Estimates, from a fitted model

For each compound: ML-estimated band gap [eV]; ML-estimated highest optical phonon frequency [cm⁻¹]; ML-estimated Debye temperature [K]; ML-estimated optical dielectric constant
Ag₂MnGeS₄ (Pmn2₁): 2.3 398 228 6.1
Zn₀.₉Ga₀.₁₅P₀.₁S₀.₈₅: 2.7 406 340 5.7
CdRb2GeSe4: 2.4 281 164 4.9
CaSnP₀.₈As₁.₂: 1.1 341 257 10
ZnAs₀.₇P₀.₃O: 2.1 698 313 6.7
Tl₂ZnSiSe₄: 1.8 430 161 7.8
W0.94Nb0.06S2: 1.9 453 258 11
Al0.95Fe0.05H6IO4: 4.4 3380 293 2.6
NaAl₂Si₂AsP₄: 2.1 540 386 7.9
Ba₃Er₂(PSe₄)₄: 2.2 444 185 5.9
Rb₂Ca(SiO₃)₂: 6.7 1027 425 2.6
LiSb3PbSe6: 0.9 257 183 15
ZnIn2SiSb4: 0.68 335 236 14
Na₂ZnGe₀.₆Ce₁.₄S₆ (Cc): 2.5 410 274 4.5
Cu2CdGeS2.21Se1.79: 1.7 365 258 7.6
Ba₃Sn₂S₅: 2.3 289 205 6.2
Zn₀.₀₇Al₀.₉₃Te₀.₀₄As₀.₉₆: 2.1 391 368 8
CsGe₅BiO₁₂: 3.8 989 337 3.2
Be3SiS5: 4.1 676 540 5.2
BaBiFO₂: 3.4 603 221 3.9
Sr₀.₉Hg₀.₁Te (F4̄3m): 2.6 141 188 6.0
Ba0.75Cd0.25Br2: 5.0 165 158 3.4
Ge₀.₉₆Sb₀.₀₄: 0.58 289 331 18
GdBiAs₂O₈: 3.9 856 355 4.2